According to ML-DFT (r2SCAN), crystalline HfTiC2 on amorphous HfSiO4 with 7 O/nm² between them (remark: a learned potential made the glass) has an unrelaxed work of separation of 1.68 J m⁻². At the ML-hybrid DFT (HSE06) level, Cu on In's site in Y4Ta3In3N10 (R-3) (remark: further charges may be stable) shows a transition level ε(0/1-) measured from the VBM of 0.98 eV.